Formula  Symmetry  Functional  Remark  Result
TaTi6VCu9Ni7  C2/m, #12  ML-r²SCAN  -  enthalpy of formation -0.21 eV atom⁻¹
amorphous 57SiO2-28ZrO2-15HfO2 (mol%)  -  ML-r2SCAN+rVV10  a learned potential made the glass  gravimetric density 4.02 g/cm^3